Machine-learning estimates, not calculations

With estimated r2SCAN+rVV10, we obtain for hexagonal C(0001) deposited on cubic GaSb(111)B (remark: this method failed a lab check: work of separation) a work of separation of 0.3 J/m².

Calculations on hexagonal La(0001) deposited on cubic Nb$_3$Ge(111) with estimated r2SCAN+rVV10 yield a work of separation of 2.8 J/m².